{"compound": "Ba2Mg(BO3)2", "space_group": "R-3m", "system": "Be dopant on a B site (Be_{B})", "method": "ML-HSE06", "remark": "further charges may be stable", "(0/-) CTL above the VBM [eV]": 0.79}